Predictions of a model fitted to DFT for real and hypothetical materials (not simulated directly):

## ordered AlSb0.8P0.2 (#33)
ML-r2SCAN+rVV10 results
electron effective mass: 0.39 electron masses

## NaLi2Sn2BiSe6 (Cm)
ML-r2SCAN+rVV10 results
electron effective mass: 0.40 electron masses

## Ni5(SO3)4Cl2 (#2)
ML-r2SCAN+U results
electron effective mass: 18.5 electron masses

## RbAl3(Se2O5)3(SeO3)2 (P-62c)
ML-r²SCAN results
electron effective mass: 5.8 electron masses

## Li4Cu3H12Pb9O8 (#1)
ML-r2SCAN+rVV10 results
electron effective mass: 0.94 electron masses

## ordered Ga0.75Al0.25OF (#5)
ML-r²SCAN results
electron effective mass: 0.39 electron masses

## Sr3Hf3MoN8 (#88)
ML-r²SCAN results
electron effective mass: 0.66 electron masses

## ZnRuNbO6 (P2/c)
ML-r²SCAN results
electron effective mass: 3.8 electron masses

## CaPdO2 (#63)
ML-r²SCAN results
electron effective mass: 0.93 electron masses

## Ba2Hg(BO3)2 (#12)
ML-r²SCAN results
electron effective mass: 0.69 electron masses

## KGeVBr6 (#149)
ML-r2SCAN+U+rVV10 results
electron effective mass: 5.2 electron masses

## AgPdInO4 (#74)
ML-r²SCAN results
electron effective mass: 0.56 electron masses

## AgBH2Cl2O6 (P21/m)
ML-r2SCAN+rVV10 results
electron effective mass: 2.19 electron masses

## K8Sr3Ce4MnO16 (#4)
ML-r2SCAN+U results
electron effective mass: 43 electron masses

## Rb4Ba8NdY3O16 (#81)
ML-r²SCAN results
electron effective mass: 0.66 electron masses

## Al2TeSe2 (#109)
ML-r2SCAN+rVV10 results
electron effective mass: 0.47 electron masses

## TiS2O5 (#15)
ML-r2SCAN+U+rVV10 results
electron effective mass: 3.0 electron masses

## Ba3Bi2(PO4)4 (#15)
ML-r²SCAN results
electron effective mass: 3.8 electron masses

## Bi2CoTe4Cl (#159)
ML-r2SCAN+rVV10 results
electron effective mass: 0.60 electron masses

## Tl2SnTeSe4 (#111)
ML-r2SCAN+rVV10 results
electron effective mass: 0.32 electron masses

## KYCd2S4 (#160)
ML-r2SCAN+rVV10 results
electron effective mass: 0.35 electron masses

## Fr2PbO3 (Cmcm)
ML-r²SCAN results
electron effective mass: 0.39 electron masses

## Li4CrIr3S8 (#166)
ML-r²SCAN results
electron effective mass: 0.80 electron masses

## magnesium titanate (MgTiO3) (#140)
ML-r²SCAN results
electron effective mass: 0.85 electron masses